Crystal & Symmetry & System & Theory & Remark & Result \\
\hline
Pmc21 InGaN2(100) [wurtzite (11-20)] on R-3m Ba3Nb2O8(01-12) & - & - & ML-r2SCAN+rVV10 with HSE06 band edges & - & valence offset (film less substrate) 2.2 eV \\
MgZn$_3$Si$_2$ & C2/m & - & ML-r²SCAN & - & mean linear thermal expansion at 300 K 19 ppm/K \\
bilayer Nb2NTe2 & - & - & ML-r2SCAN+rVV10 & this method failed a lab check & work of separation 0.37 J/m² \\
InAsP (P content 37.5%)/AlPSb (Sb content 68.75%) interface (substrate: GaP$_{0.3125}$Sb$_{0.6875}$(001)) & - & - & ML-HSE06+SOC & this method failed a lab check & hole barrier from the first layer into the second -0.2 eV \\
Tl$_2$ZnSnTe$_3$Se (010) & Pm & - & an ML model of the study of adsorption in HSE06+D4 (starting from r2SCAN's structures) & - & adsorption energy of O by HSE06+D4 1.6 eV \\
ZnAl2Sb4 & Fd-3m & - & ML-r²SCAN & - & electronic permittivity 17 \\
hexagonal MoTe$_2$(0001) grown on CaBr$_2$(100), lattice match 3 & - & - & ML-r2SCAN+rVV10 & this method failed a lab check & work of separation 0.1 J/m² \\
Nd$_2$Bi$_3$Al$_9$ & Cmcm & V$_{\mathrm{Nd}}$ (q = 0) center, at the Nd-rich extreme & ML-r²SCAN & - & formation energy 2.9 eV \\
amorphous La71C25Lu4 oxide & - & - & ML-r2SCAN+rVV10 & a learned potential made the glass & formation energy -3.4 eV/atom \\
CsAgMoS4 & P2 & Cs migration by the interstitial mechanism, charge: 1, path: the easiest & ML-HSE06 on a learned potential's paths & - & migration barrier 0.3 eV \\
amorphous La59Ti15Nb15Ta11 oxide & - & - & ML-r2SCAN+rVV10 & a learned potential made the glass & formation energy -3.5 eV/atom \\
InGaP (In content 56.25%)/AlGaAs (Al content 68.75%) interface (substrate: GaAs(001)) & - & - & ML-HSE06+SOC & this method failed a lab check & electron barrier from the first layer into the second 0.2 eV \\
ScGa$_2$N$_4$ & P-6m2 & V$_{\mathrm{N}}$ (q = 0) center, at the N-rich extreme & ML-r²SCAN & - & formation energy -0.6 eV \\
Li3Ca5N3O14F2 & I222 & - & ML-r²SCAN & - & electronic permittivity 2.6 \\
Hf$_6$AlZn$_6$N$_8$ & C2/m & - & ML-r²SCAN & - & predicted band gap 0.0 eV \\
amorphous Y0.7Si0.3O1.41N0.16 on monolayer MoTe2 & - & - & ML-r2SCAN with hybrid band edges & a learned potential made the glass; this method failed a lab check & electron barrier 2.6 eV \\